Task: estimate the ML-r2SCAN result for Ti5Si3Ge2 (space group P6_222, no. 180).
Answer: ω_p 2.57 eV

Q: What does ML-r2SCAN give for Ta2Nb2C3 (space group R-3m, no. 166)?
A: The electron-phonon resistivity at 300 K is 17.9 μΩ·cm.

Task: estimate the ML-r2SCAN result for Cd2Se2S7O (space group P2/c, no. 13).
Answer: ΔH_f -0.30 eV atom⁻¹

Task: estimate the ML-r2SCAN result for H3Ca2AsN4 (space group P21).
Answer: bulk elastic modulus 48.1 GPa